Au2MoO4(CO2) in I4/mcm by ML-r²SCAN+rVV10 => total magnetic moment per atom 0.000 μ_B/atom
Ca4ZnIn2 in R-3m by ML-r2SCAN => reflectance at 550 nm 51.6 %